- monoclinic Cu2ZnGeTeS3 in Cm: ML-r2SCAN meta-GGA mean lattice thermal conductivity with one isotope of each element at 300 K by the Boltzmann equation in r2SCAN 7 W/(m K)
- rhombohedral CsBe2(InO3)F2 in R-3c, 300 K: ML-r2SCAN meta-GGA isotopically pure lattice thermal conductivity 3 W/(m K)
- rhombohedral CsScZr2N4 in R-3m: ML-r2SCAN meta-GGA mean lattice thermal conductivity with one isotope of each element at 300 K by the Boltzmann equation in r2SCAN 9 W/(m K)
- monoclinic gallium antimonate in P2_1/c, 300 K: ML-r2SCAN meta-GGA isotopically pure lattice thermal conductivity 21 W/(m K)
- rhombohedral SrNiO2 in R-3m, 300 K: ML-r2SCAN+U isotopically pure lattice thermal conductivity 8 W/(m K)
- cubic cesium fluoride in Pm-3m, 300 K: ML-r2SCAN+rVV10 isotopically pure lattice thermal conductivity 2.3 W/(m K)
- Pt2SeS3 in C2/m: ML-r2SCAN+rVV10 mean lattice thermal conductivity with one isotope of each element at 300 K by the Boltzmann equation in r2SCAN 60 W/(m K)
- tetragonal Cu2ZnHfS4 in I-42m, 300 K: ML-r2SCAN meta-GGA isotopically pure lattice thermal conductivity 4 W/(m K)
- ZnMnCr4S8 in F-43m, at 300 K: ML-r2SCAN meta-GGA isotopically pure lattice thermal conductivity 18 W/(m K)
- monoclinic YAlCrO6 in P2_1/c, 300 K: ML-r2SCAN meta-GGA isotopically pure lattice thermal conductivity 3.1 W/(m K)
- PbMgTe2O6 in C2/c, at 300 K: ML-r2SCAN meta-GGA isotopically pure lattice thermal conductivity 1.5 W/(m K)
- C10H20O7 in P-1, at 300 K: ML-r2SCAN meta-GGA isotopically pure lattice thermal conductivity 1.4 W/(m K)
- rhombohedral Ca2YNbO6 in R3, 300 K: ML-r2SCAN meta-GGA isotopically pure lattice thermal conductivity 6 W/(m K)
- tetragonal barium hydride iodide in P4_2/m, 300 K: ML-r2SCAN+rVV10 isotopically pure lattice thermal conductivity 2.0 W/(m K)
- BaH2P4O12 in P21/c, at 300 K: ML-r2SCAN meta-GGA isotopically pure lattice thermal conductivity 1.3 W/(m K)
- MnFe2IrSe4 in P21/c, at 300 K: ML-r2SCAN meta-GGA isotopically pure lattice thermal conductivity 2.0 W/(m K)